ML-DFT (r2SCAN) gives ordered Sn$_{1.75}$Si$_{0.25}$O [P$\bar{4}$] a predicted bandgap energy of 0.00 eV. ML-DFT (r2SCAN) predicts that Ni$_{3}$CoFe$_{5}$ScSi$_{4}$ [Ima2] has a predicted bandgap energy of 0.00 eV. ML-r2SCAN+rVV10 predicts that C$_{7}$H$_{4}$NiClF$_{3}$KO [P2$_{1}$/c] has a predicted bandgap energy of 2.00 eV. ML-DFT (r2SCAN) gives InGa2AlS6 [C2/c] a predicted bandgap energy of 1.64 eV. ML-DFT (r2SCAN) predicts that HgCu$_{2}$Tm$_{2}$ [P4/mbm] (remark: 4f levels left out) has a predicted bandgap energy of 0.00 eV. ML-DFT (r2SCAN) gives In$_{3}$Pd$_{2}$Sc [Pmc2$_{1}$] a predicted bandgap energy of 0.00 eV. ML-r2SCAN+rVV10 predicts that In$_{15}$ZnAs$_{16}$ [I$\bar{4}$3m] has a predicted bandgap energy of 0.00 eV. ML-DFT (r2SCAN) gives NiZnCa$_{3}$O$_{5}$ [R3] a predicted bandgap energy of 2.76 eV. ML-DFT (r2SCAN) predicts that BiSc$_{6}$RbTe$_{6}$ [P$\bar{6}$] has a predicted bandgap energy of 0.00 eV. ML-DFT-PBEsol predicts that La$_{2}$MgO$_{4}$ [Fd$\bar{3}$m] has a predicted bandgap energy of 2.97 eV. ML-DFT (r2SCAN) gives Pd$_{7}$MgTe$_{2}$ [I4/mmm] a predicted bandgap energy of 0.00 eV. ML-r2SCAN+U predicts that PbOsNi$_{13}$Cr$_{2}$BaO$_{19}$ [P2$_{1}$/c] has a predicted bandgap energy of 0.49 eV. ML-r2SCAN+rVV10 predicts that C$_{18}$H$_{17}$FO$_{2}$S [P$\bar{1}$] has a predicted bandgap energy of 3.26 eV. ML-DFT (r2SCAN) predicts that CoTiGe [P6$_{3}$/mmc] has a predicted bandgap energy of 0.00 eV. ML-r2SCAN+rVV10 gives Cd2AsBr [#33] a predicted bandgap energy of 1.22 eV. ML-DFT (r2SCAN) gives AgBe2AlS4 [Pc] a predicted bandgap energy of 3.58 eV. ML-DFT (r2SCAN) gives MgRhSr$_{2}$ [Fm$\bar{3}$m] a predicted bandgap energy of 0.00 eV. ML-DFT (r2SCAN) predicts that YLaSr$_{2}$N$_{2}$O$_{2}$ [Pmma] has a predicted bandgap energy of 1.00 eV. ML-r2SCAN+U gives CrSb$_{2}$O$_{7}$ [P2$_{1}$/c] a predicted bandgap energy of 0.62 eV. ML-r2SCAN+rVV10 gives SnTh$_{4}$Y$_{2}$Se$_{12}$ [C2/m] a predicted bandgap energy of 1.65 eV. ML-DFT (r2SCAN) predicts that NiGeGa$_{4}$ [P4/mmm] has a predicted bandgap energy of 0.00 eV. ML-DFT (r2SCAN) predicts that neodymium mononitride [Fm$\bar{3}$m] (remark: 4f levels left out) has a predicted bandgap energy of 0.09 eV. ML-r2SCANh gives Ti7Sb4O24 [Pmmm] a predicted bandgap energy of 2.85 eV. ML-r2SCAN+rVV10 predicts that CoH$_{2}$Cl$_{2}$ [P4$_{2}$/mmc] has a predicted bandgap energy of 1.33 eV.